Estimated by a model fitted to DFT

Ta(110) on GeO2(101) (rutile structure) by estimated r²SCAN+rVV10 (remark: this method failed a lab check: a work of adhesion's change between two substrates) → ideal work of separation (W_sep) 4.96 J m-2
Fd-3m PrPt2(110) on Pnma LaGaO3(001) by estimated r²SCAN+rVV10 (remark: this method failed a lab check: work of separation) → separation work 2.15 J m-2
ErMg (100) with a manganese antimonide (10-10) overlayer by estimated r²SCAN+rVV10 → separation work 2.33 J m-2
Ti2AlC (0001) with a NbIr (110) overlayer by estimated r²SCAN+rVV10 → separation work 5.07 J m-2
antimony triiodide (0001) with a ruthenium (0001) overlayer by estimated r²SCAN+rVV10 (remark: this method failed a lab check: work of separation) → separation work 1.31 J m-2
iron diphosphide (010) with an YNi2 (110) overlayer by estimated r²SCAN+rVV10 (remark: this method failed a lab check: work of separation) → separation work 3.46 J m-2
BeO2H2 (001) with a barium hydride bromide (001) overlayer by estimated r²SCAN+rVV10 → separation work 0.6 J m-2
nickel germanide (001) with a zirconium (0001) overlayer by estimated r²SCAN+rVV10 → separation work 4.16 J m-2